compound, method, remark, effective work function [eV]
Bi₃Ti on an a-SiO₂ substrate, ML-r2SCAN meta-GGA, a learned potential made the glass; this method failed a lab check, 4.09
CuRu on an a-Al₂O₃ substrate, ML-r2SCAN meta-GGA, a learned potential made the glass; this method failed a lab check, 4.19
"FeSi₃ on an a-Al₂O₃ substrate, interfacial oxygen 4.5 nm⁻²", ML-r2SCAN meta-GGA, a learned potential made the glass; this method failed a lab check, 4.30
TiSi on an a-ZrO₂ substrate, ML-r2SCAN meta-GGA, a learned potential made the glass; this method failed a lab check, 3.87
Ru₃Pd on an a-Al₂O₃ substrate, ML-r2SCAN meta-GGA, a learned potential made the glass; this method failed a lab check, 4.62
Ca3Re on amorphous SiO2, ML-r2SCAN meta-GGA, a learned potential made the glass; this method failed a lab check, 2.96
crystalline Sc on an a-ZrO₂ substrate, ML-r2SCAN meta-GGA, a learned potential made the glass; this method failed a lab check, 3.49
crystalline Ta₃ZrC₄ on an a-ZrO₂ substrate, ML-r2SCAN meta-GGA, a learned potential made the glass; this method failed a lab check, 3.86